Formula  Symmetry  Functional  Result
C12H8Ag2N4  C2/c  ML-r2SCAN+rVV10 shifted to the HSE06 gap  direct contribution to the absorption coefficient at 589 nm 0 per μm
CaLa2SnO6  R3  ML-DFT (r2SCAN)  highest longitudinal piezoelectric charge constant d 14 pC/N